# Machine-learning estimates for known or invented materials (not first-principles results)

ML-r²SCAN run on V4MoMn (space group P-3m1) finished: modulus of rigidity = 68 GPa
ML-r2SCAN+rVV10 run on P (phosphorus) (space group No. 64), isolated As solute atom finished: solution energy referenced to the solute's elemental chemical potential = 0.45 eV
ML-r2SCAN+rVV10 on a learned potential's paths run on Bi (bismuth) (space group No. 166), bismuth vacancy diffusion, path: the easiest finished: diffusion energy barrier = 0.29 eV
ML-r²SCAN run on IrAuAsS2 (space group Cmc21), (130) surface finished: electron work function = 5.37 eV
an ML model of the study of adsorption in HSE06+D4 (starting from r2SCAN's structures) run on GaTi2N (space group No. 65), (100) surface plane finished: energy change on nitrogen adsorption using the HSE06 hybrid functional with Grimme's D4 dispersion = -2.08 eV
ML-r²SCAN run on In6SnGe2Se3 (space group No. 12) finished: predicted energy band gap = 0.00 eV
ML-r2SCAN+rVV10 run on hexagonal LiPd(10-11)/orthorhombic Ca3AsN(001), fit 2 (remark: this method failed a lab check) finished: interfacial work of separation = 1.34 J/m^2
ML-HSE run on KTi2Br6 (space group C2) finished: predicted energy band gap = 1.28 eV
ML-r2SCAN+rVV10 run on CuZn(110) on a SrF2(111) (fluorite type) substrate (remark: this method failed a lab check) finished: interfacial work of separation = 0.40 J/m^2
ML-r²SCAN run on Cu2CaWO6 (space group No. 14), (11-1) surface plane finished: surface energy = 0.89 J/m^2
ML-HSE06 with spin-orbit coupling where it matters, averaged at 300 K, over all directions run on Be2ZnGa6SiSn2N12 (space group No. 5), carriers: holes finished: average hole effective mass (HSE06) = 1.12 m₀
ML-r2SCAN+rVV10 run on amorphous C59H22Si9N10 at 2.795 g/cm³ (remark: a learned potential made the glass) finished: E_form = 0.19 eV atom⁻¹